Surrogate-model predictions

## ordered Hf₀.₅Zr₀.₅O₂ (space group Pc, no. 7), tellurium interstitial migration, ordered ferroelectric, 2+ charge state
surrogate DFT (r2SCAN) results
migration barrier: 1.46 eV

## α-quartz SiO2 (space group P3221), Sr on Si's site next to interstitial Cu
ML-predicted hybrid DFT (HSE06) results
pairing energy (Sr_{Si}²⁻ + Cuᵢ⁺ -> (Sr_{Si}–Cuᵢ)⁻, positive = bound): 2.97 eV

## hexagonal lanthanum sesquioxide, lithium–potassium complex (Liᵢ–K_{La})
estimated hybrid DFT (HSE06) results
remark: shallow levels aren't counted
(+/−) CTL above the VBM: 1.01 eV

## C (space group Fd-3m), interstitial Cu next to interstitial F
ML-hybrid DFT (HSE06) results
remark: shallow levels aren't counted
acceptor ionization energy (0/−): 4.5 eV

## HfO2 (space group Pca21), N migration by the interstitial mechanism, polar orthorhombic, charge +3
surrogate DFT (r2SCAN) results
migration barrier: 0.9 eV

## Y₂O₃ (yttrium sesquioxide) (space group Ia3̄, no. 206), tungsten interstitial migration, bixbyite, 4+ charge state
ML-hybrid DFT (HSE06) results
migration barrier: 2.16 eV

## elemental silicon-I, cobalt–phosphorus complex (Coᵢ–P_{Si})
surrogate hybrid DFT (HSE06) results
remark: shallow levels aren't counted
(2+/+) CTL above the VBM: 0.6 eV

## MgO (magnesium monoxide) (space group Fm3̄m, no. 225), V_{O}-mediated As_{O} diffusion, rock-salt, 1+ charge state
surrogate hybrid DFT (HSE06) results
migration barrier: 3.04 eV

## ZnO (zinc monoxide) (space group P6₃mc, no. 186), aluminum interstitial migration, wurtzite, 1+ charge state
ML-estimated DFT (r2SCAN) results
migration barrier: 1.09 eV

## tetragonal rutile tin(IV) oxide, tungsten–antimony complex (WSn–SbSn)
surrogate hybrid DFT (HSE06) results
remark: shallow levels aren't counted
(3+/2+) CTL above the VBM: 1.9 eV

## zinc-blende GaAs (space group F-43m), F on As's site next to Sn on Ga's site
estimated hybrid DFT (HSE06) results
remark: shallow levels aren't counted
(+/−) CTL above the VBM: 0.95 eV

## corundum (aluminum(III) oxide), nitrogen–tin complex (Nᵢ–Sn_{Al})
surrogate hybrid DFT (HSE06) results
remark: shallow levels aren't counted
(3+/2+) CTL above the VBM: 0.99 eV

## 4H-carborundum, selenium–beryllium complex (SeSi–BeSi)
ML-hybrid DFT (HSE06) results
pairing energy (neutral defects, positive = bound): 4.71 eV

## β-Ga2O3 (space group C2/m), interstitial F next to interstitial Ni
ML-estimated hybrid DFT (HSE06) results
remark: shallow levels aren't counted
acceptor ionization energy (0/−): 3.63 eV

## bixbyite diindium trioxide (space group Ia3̄, no. 206), sodium–molybdenum complex (NaIn–MoIn)
surrogate hybrid DFT (HSE06) results
pairing energy (neutral defects, positive = bound): 4.91 eV

## HfSiO4 (space group I41/amd), Mn migration by the interstitial mechanism, zircon-type, charge +4
surrogate hybrid DFT (HSE06) results
migration barrier: 0.88 eV